## orthorhombic RuAs2(010) covered by cubic antiperovskite Ca3PN(100)
ML-r2SCAN+rVV10 results
interface dipole: -2.46 eV